# ML estimates for possibly hypothetical materials (not first-principles results)

BiGdO3 (Pnma), Fe_Gd center by ML-HSE06 hybrid DFT (remark: further charges may be stable) => (−/0) defect level above the top of the valence band 1.63 eV
K2GaBO4 (C2/m), K vacancy by ML-HSE06 hybrid DFT (remark: further charges may be stable) => (−/0) defect level above the top of the valence band 0.68 eV